Machine-learning estimates, not calculations

At the ML-r²SCAN+rVV10 level, CaUO4 (01-12) (R-3m) on a BaMgF4 (010) (Cmc21) substrate shows a work of separation of 0.42 J/m².
At the ML-r²SCAN+rVV10 level, the HfGeO4 (001)–AgMg (110) interface (remark: this method failed a lab check: a work of adhesion's change between two substrates) shows a work of separation of 1.52 J/m².